Learned estimates of DFT results (not calculations)

compound & symmetry & functional & λ × ρ_0 [×10⁻¹⁶ Ω m²] \\
\hline
LuMgPd2 & P4/mmm & ML-r2SCAN & 10.5 \\
Rh2Pt3Cu & P4/mmm & ML-r2SCAN & 6.44 \\
Y2BaCu3 & P-3m1 & ML-r2SCAN & 16.3 \\
Ni2SiSb & P3 & ML-r2SCAN & 17.7 \\
Sr2Ga & I4/mmm & ML-r2SCAN & 20.7 \\
Ag2CoF5 & Pbam & ML-r2SCAN+U & 68 \\
LaMnRuGe2 & Fmm2 & ML-r2SCAN & 27.9 \\
Y5Rh6Si & Immm & ML-r2SCAN & 19.8 \\
Y26ZnIn4GeIr2 & F-43m & ML-r2SCAN & 53.0 \\
Sr4Ca3Rh2 & C2/m & ML-r2SCAN & 33.0 \\
Y7RuF12 & R-3 & ML-r2SCAN+rVV10 & 118 \\
La7Cu14BiAsN14 & P3m1 & ML-r2SCAN & 47.3 \\
In6Ga6Co5Ru2Rh5 & R3m & ML-r2SCAN & 23.2 \\
Co2HfC3 & C2/m & ML-r2SCAN & 24.0 \\
Sc5YbZn4 & P4/mmm & ML-r2SCAN & 16.5 \\
MnZrCu2 & P4/mmm & ML-r2SCAN & 16.2 \\
Sc12Pt6In & Im-3 & ML-r2SCAN & 37.5 \\
YPdAu2 & I-4m2 & ML-r2SCAN & 15.5 \\
Zr3AlCo13 & Ia-3d & ML-r2SCAN & 17.1 \\
ThMg2V7In2 & P4/mmm & ML-r2SCAN & 29.1 \\
NiPd3Cu2 & P4/mmm & ML-r2SCAN & 10.2 \\
V13Sb4Mo4W15 & Cm & ML-r2SCAN & 16.3 \\
Mg2Pt4Ga3 & C2/m & ML-r2SCAN & 14.6 \\
CaMgTiNi5Pt2 & Cm & ML-r2SCAN & 17.9 \\
Sc2Rh4Cu3 & C2/m & ML-r2SCAN & 15.2 \\
VCrAlC & P-3m1 & ML-r2SCAN & 19.9 \\
MgGaBi & P3m1 & ML-r2SCAN+rVV10 & 41.3 \\
CaGe2As2RuAu8 & P-43m & ML-r2SCAN & 23.8 \\
Y5Sn3As & P63/mcm & ML-r2SCAN & 129 \\
LuAl7In4 & P1 & ML-r2SCAN & 13.3 \\
Cd2Sn(PO4)3 & R-3c & ML-r2SCAN+U & 84 \\
GaIr2As2 & P4/nmm & ML-r2SCAN & 17.0 \\